Estimates, from a fitted model

For each compound: ML-estimated highest phonon frequency [cm⁻¹]; ML-estimated bulk modulus [GPa]; ML-estimated heat conductivity [W/m·K]
K2TcBH12, 2300 14.7 1.72
AuCoGe<sub>3</sub>, 270 121 21.1
Li<sub>14</sub>O<sub>15</sub>Si<sub>4</sub>, 961 85 4.35
Cl<sub>6</sub>HgRb<sub>4</sub>, 234 14.6 0.53
TiCuO3, 778 90 4.08
Br<sub>10</sub>Ni<sub>3</sub>Tl<sub>4</sub>, 220 21.0 0.62
Li2S2, 518 31.8 2.45
HgLi<sub>4</sub>P<sub>2</sub>, 437 38.7 2.62